Ta2Zn3Al in P6_3/mmc, no. 194 was studied in ML-DFT (r2SCAN), where its compression modulus equals 168 GPa.

amorphous Mg-Hf-P-O-N (cation ratio Mg:Hf:P = 54:29:17, N/(N+O) = 0.07) was studied in ML-r2SCAN+rVV10 (remark: a learned potential made the glass), where its material density equals 5.28 g cm⁻³.

BaSrNd2Al2O8 in F-43m, no. 216 was studied in ML-hybrid DFT (HSE06) (remark: 4f levels left out), where its estimated band-gap energy equals 5.55 eV.

Within ML-r2SCAN+rVV10 with HSE06 band edges, a Sm-for-Cd substitution (Sm_Cd) in Cd7ZnTe8 in F-43m, no. 216 (remark: further charges may be stable; 4f levels left out) is found to have a (+1/0) donor level above the valence band of 1.60 eV.

Ca as a dilute alloying solute in iridium (Ir) in Fm-3m, no. 225 was studied in ML-DFT (r2SCAN), where its enthalpy of solution from the pure element equals 0.84 eV.

amorphous In58Mg27W7Ga8 oxide was studied in ML-r2SCAN+rVV10 (remark: a learned potential made the glass), where its formation energy relative to the pure elements equals -2.10 eV atom⁻¹.

the β-Al0.25In0.25Ga1.5O3/β-(InxGa1−x)2O3 (x = 0.125) heterojunction, (001) orientation, at the in-plane lattice constant of β-In0.25Y1.75O3 was studied in an ML model of a dielectric-dependent hybrid + SOC (remark: this method failed a lab check), where its ΔE_v (β-Al0.25In0.25Ga1.5O3 relative to β-In0.25Ga1.75O3) equals 0.04 eV.

A Nb-for-Hf substitution (Nb_Hf) in Ca2Hf7O16 in R-3, no. 148 (in the growth that favours it most) was studied in ML-r2SCAN with HSE06 band edges (remark: further charges may be stable), where its defect formation enthalpy with the Fermi energy at midgap equals 0.31 eV.

Within ML-r2SCAN+rVV10 with HSE06 band edges, a H interstitial (H_i) in Fr2H2Se in C2/c, no. 15 (in the growth that favours it most) (remark: further charges may be stable) is found to have a defect formation enthalpy with the Fermi energy at midgap of 1.07 eV.

Within ML-RPBE, the IrCuN (1 0 0) surface in Fdd2, no. 43 is found to have an energy of adsorption of NH (GGA-RPBE) of 0.35 eV.

Er2Zr4Al6Os3 in I4mm, no. 107 was studied in ML-hybrid DFT (HSE06) (remark: 4f levels left out), where its estimated band-gap energy equals 0.00 eV.

A Sc-for-Al substitution (Sc_Al) in InAlN2 in Pmc2_1, no. 26 was studied in ML-DD-RSH-CAM (remark: further charges may be stable), where its (+1/0) donor level above the valence band equals 0.13 eV.